Within ML-r²SCAN+rVV10 with HSE06 band edges, the ZrO2(001) (baddeleyite type)/Rh(001) interface is found to have an n-type Schottky barrier of 1.76 eV.

Fr2CuBrCl6 in P1 was studied in ML-r²SCAN+rVV10, where its electron effective mass m* equals 3.5 m_e.